formula & space group & system & functional & remark & result \\
\hline
monolayer Sb2Te3 on NbSe2 & - & - & ML-r2SCAN+rVV10 & - & unrelaxed work of separation W_sep 0.31 J m-2 \\
La0.5Y0.5Al0.75In0.25O3/BaTiO3 heterostructure, strained to K0.5Ag0.5TaO3 (001) & - & - & an ML model of a dielectric-dependent hybrid + SOC & this method failed a lab check & conduction band offset ΔEc (positive if lower in the first layer) -3.05 eV \\
Ni5Tl6Au & #71 & - & ML-r²SCAN & - & predicted energy band gap 0.00 eV \\
NdAl4Cr2Ga2Si3 & #6 & - & ML-r²SCAN & - & plasma frequency 2.44 eV \\
TaAl2BiPd7 & #35 & - & ML-r²SCAN & - & plasma frequency 3.30 eV \\
Re5Ga(001) & #65 & - & ML-r²SCAN & - & surface formation energy 2.53 J m-2 \\
LaCu2InO5 & P21/m & - & ML-r²SCAN & without LO-TO splitting & highest optical phonon frequency at Γ 615 cm-1 \\
SrZnIn4Sn2 & #166 & - & ML-r²SCAN & - & B0 40.0 GPa \\
BaMo(BO3)2 & #2 & - & ML-r2SCAN+U & - & predicted energy band gap 1.59 eV \\
MoS3 & Ama2 & Mo migration by the interstitial mechanism, charge: 2, path: the easiest & ML-HSE06 on a learned potential's paths & - & activation barrier for hopping 0.90 eV \\
silver jarosite (AgFe3(SO4)2(OH)6) & - & - & ML-HSE06 & - & high-frequency dielectric constant 3.28 \\
melt-quenched amorphous (Al2O3)0.667(ZrO2)0.183(WO3)0.15 & - & - & ML-r2SCAN with HSE06's shift & a learned potential made the glass; this method failed a lab check & predicted E_Tauc 4.48 eV \\
K2Ti(BO3)2 & P-1 & - & ML-GW (G0W0 from r2SCAN) & - & predicted energy band gap 5.63 eV \\
Y5U3Ta2O20 & #141 & - & ML-r²SCAN & without LO-TO splitting & highest optical phonon frequency at Γ 784 cm-1 \\
Hf4GaC3 & #194 & neutral gallium monovacancy, under gallium-rich conditions & ML-r²SCAN & - & defect formation enthalpy ΔHf 2.77 eV \\
KNbO3/Sr0.5Ca0.5HfO3 heterostructure, strained to Ca0.5Pb0.5HfO3 (001) & - & - & an ML model of a dielectric-dependent hybrid + SOC & this method failed a lab check & conduction band offset ΔEc (positive if lower in the first layer) 3.10 eV \\
AgBe2GaO4 & I-42m & (110) surface & ML-r²SCAN & - & ionization potential (IP) 5.80 eV \\
Fe4RhSi & #51 & - & ML-PBEsol & - & room-temperature resistivity 30.5 μΩ cm \\
SrCe3Al8 & #160 & - & ML-r²SCAN & - & shear modulus 51 GPa \\
a-Fe71Si15P14 (at.%) & - & - & ML-r²SCAN & a learned potential made the glass; the modulus is about 15% above a fully relaxed glass's & Young's modulus 157 GPa \\
HfGa5RuRh2 & P-1 & (212) surface & ML-r2SCAN+rVV10 & - & surface formation energy 1.68 J m-2 \\
Al32BiAs31 & #215 & antisite aluminum on the bismuth sublattice & ML-HSE06 & further charges may be stable & (+/0) defect level above the top of the valence band 0.38 eV \\
La2PtSn & Amm2 & - & ML-r2SCAN, quasi-harmonic to first order & - & r2SCAN-calculated average linear thermal expansivity at room temperature 11.4 ppm/°C \\
CrSbO3 & R32 & - & ML-r2SCAN+U & - & E_f -1.84 eV atom⁻¹ \\